Rough figures, taken from calculations and perturbed at random.

Within approximate HSE06 with spin–orbit coupling, the valence band offset ΔEv (positive if lower in the second layer) for GaSb/In0.75Ga0.25As0.375Sb0.625 on GaSb(110) comes to -0.1 eV.
For reference, the approximate HSE06 with spin–orbit coupling valence band offset ΔEv (positive if lower in the second layer) for the ZnMgS (Zn fraction 0.625)/GaAsP (P fraction 0.4375) interface, coherently strained to (110)-oriented ZnS0.4375Se0.5625 is -1.9 eV.
Modelling the In0.625Al0.0625Ga0.3125P/InP interface, coherently strained to (001)-oriented InP with approximate HSE06 with spin–orbit coupling, one finds that the valence band offset ΔEv (positive if lower in the second layer) is 0.17 eV.
For β-Al1.25In0.25Ga0.5O3/β-Ga2O3 on β-Al1.25In0.25Ga0.5O3(010) (remark: this method failed a lab check: barrier for holes), approximate dielectric-dependent hybrid with spin–orbit coupling gives the valence band offset ΔEv (positive if lower in the second layer) as 0.01 eV.
For AlAs0.8125P0.1875/Al0.9375Ga0.0625As0.0625P0.9375 on GaAs(001), the valence band offset ΔEv (positive if lower in the second layer) expected from approximate HSE06 with spin–orbit coupling is 0.1 eV.
When the InPSb (Sb fraction 0.5)/AlGaSb (Al fraction 0.625) interface, coherently strained to (110)-oriented GaSb is treated with approximate HSE06 with spin–orbit coupling, the valence band offset ΔEv (positive if lower in the second layer) is about -0.1 eV.
For GaAs/GaP0.625Sb0.375 on GaAs(110), the approximate HSE06 with spin–orbit coupling valence band offset ΔEv (positive if lower in the second layer) is about 0.0 eV.
Here the valence band offset ΔEv (positive if lower in the second layer) for the Al0.875Ga0.125As0.5Sb0.5/GaAsSb (Sb fraction 0.4375) interface, coherently strained to (001)-oriented InP is given by approximate HSE06 with spin–orbit coupling as about -0.3 eV.
For the KTaO3/Ba0.5Pb0.5SnO3 interface, coherently strained to (001)-oriented KTaO3, we find the approximate dielectric-dependent hybrid with spin–orbit coupling valence band offset ΔEv (positive if lower in the second layer) to be about -0.3 eV.
